Estimates for ideal, clean interfaces

compound	theory	remark	result
P6/mmm ThIr5(10-10) on Ibam SiSe2(010)	estimated r²SCAN+rVV10	this method failed a lab check: work of separation	ideal work of separation (W_sep) 1.83 J m-2
LaCd(111)/NdMg2(111) interface	estimated r²SCAN+rVV10	-	ideal work of separation (W_sep) 1.79 J m-2
ZrTe3(10-1)/Si(100) interface	estimated r²SCAN+rVV10	this method failed a lab check: work of separation	ideal work of separation (W_sep) 1.5 J m-2
ZrAl3(001)/SiS2(110) interface	estimated r²SCAN+rVV10	this method failed a lab check: work of separation	ideal work of separation (W_sep) 0.6 J m-2
TaB2(10-12)/NbB(010) interface	estimated r²SCAN+rVV10	-	ideal work of separation (W_sep) 5.77 J m-2
I-4 Ni3P(110) on P6/mmm YCo5(0001)	estimated r²SCAN+rVV10	-	ideal work of separation (W_sep) 3.45 J m-2
Pmmn CuTe(001) on Im-3m Na(110)	estimated r²SCAN+rVV10	-	ideal work of separation (W_sep) 0.88 J m-2
Li(110)/CuInS2(110) interface	estimated r²SCAN+rVV10	this method failed a lab check: work of separation	ideal work of separation (W_sep) 1.69 J m-2
Pm-3m TbMg(100) on P21/m ZrSe3(001)	estimated r²SCAN+rVV10	this method failed a lab check: work of separation	ideal work of separation (W_sep) 2.87 J m-2
Im-3m W(100) on Pmn21 Cu3AsS4(110)	estimated r²SCAN+rVV10	this method failed a lab check: work of separation	ideal work of separation (W_sep) 3.38 J m-2
P42/mnm GeO2(100) on Im-3 IrAs3(110)	estimated r²SCAN+rVV10	-	ideal work of separation (W_sep) 1.05 J m-2
Mo(110) coating on LiCl(110) (rock salt type)	estimated r²SCAN+rVV10	this method failed a lab check: a work of adhesion's change between two substrates	separation work 0.78 J m-2